These calculated values have been blurred a little, so none is exact.

The approximate r2SCAN+rVV10 prediction for the work of separation (WoS) of C2/c Cu6Sn5(001) on Pnma PtSi(011) is about 2.06 J/m^2.
This section concerns the NdRhO₃(100)/HfO₂(010) [Pbca] heterojunction (remark: 4f levels left out), whose VBM of NdRhO₃ relative to HfO₂ in approximate r2SCAN+rVV10 with HSE06 band edges is 1.96 eV.
Going by approximate r2SCAN with HSE06 band edges, the hole injection barrier for a film of crystalline Ta₃Zr on a-ZrO₂ (remark: a learned potential made the glass; doubtful) should be 3.84 eV.
Using approximate DFT-r2SCAN, we find that the impurity energy in bulk germanium relative to bulk silicon for the Ge/Si(111) heterostructure with an interfacial Ge or Si atom replaced by C (1.95·10¹⁴ at./cm²) is about 0.19 eV.
For the CBM of AlSb relative to Al₀.₈₁₂₅Ga₀.₁₈₇₅Sb for Al0.8125Ga0.1875Sb/AlSb on InAs0.8125Sb0.1875(001), the approximate HSE06 + SOC value is about -0.14 eV.
The approximate HSE06 (Ansatz, unrelaxed, k points: 2) energy of segregation from the bulk for B for Ge in plane 3 (site 3, with 2 Ge and 2 Si as neighbours) at a contact of amorphous Ti0.62(Si,Ge)0.38 on Si0.5Ge0.5, sample 1 is about -0.2 eV.
Approximate DFT-r2SCAN puts the average segregation energy per defect for Σ9(221) Mo with C_i at GB site 1 at -2.15 eV.
For Al on Ge's site next to As on Ge's site in diamond-cubic Ge (Fd-3m), the association energy (positive = bound) for neutral pair from neutral constituents at the approximate DFT-HSE06 level of theory is about 1.15 eV.
Next is diffusion of ruthenium-site zinc via ruthenium vacancies in hcp ruthenium, where approximate DFT-r2SCAN puts the 3D migration barrier at 1.80 eV.
